These calculated values have been blurred a little, so none is exact.

The predicted E_bind (positive means attraction) for EF at midgap for a substitutional Zn impurity paired with a Cu interstitial (Zn_{Si}–Cu_{i}) in Si, using approximate DFT-HSE06, is about 1.1 eV.
This section concerns monolayer MoSSe stacked on monolayer PtSeS, whose conduction band offset Ec(top layer) − Ec(bottom layer) in approximate r²SCAN+rVV10 with HSE06 band edges is 0.94 eV.
If you need the rigid work of separation for MoNb on amorphous HfO2 (remark: a learned potential made the glass), approximate DFT-r2SCAN gives 2.8 J m⁻².
Here the E_mig for 3D diffusion for diffusion of interstitial Si in anatase TiO2 (I41/amd, +4 charge state) is given by approximate DFT-r2SCAN as 2.1 eV.
The approximate r²SCAN+rVV10 with HSE06 band edges prediction for the valence band offset Ev(film) − Ev(substrate) of Mg2SiO4(101) (Pnma) grown on Ba2ZnN2(001) (I4/mmm) is about -3.27 eV.
Next is a S dopant on a C site paired with a Sc dopant on a Si site (S_{C}–Sc_{Si}) in 4H-SiC, where approximate DFT-r2SCAN puts the lowest energy found at a separation of 3.61 Å relative to the nearest-neighbor pair (charge state +1) at about 0.80 eV.
